formula & space group & functional & crystallographic density D_x [g cm⁻³] \\
\hline
BaTl4Si12Pt7 & I4/mcm & ML-DFT (r2SCAN) & 10 \\